compound	functional	remark	electron barrier from the first layer into the second layer [eV]
junction between KNbO3 and SrZr0.75Sn0.25O3 (substrate: CaTiO3(001))	an ML model of a dielectric-dependent hybrid + SOC	this method failed a lab check	3.1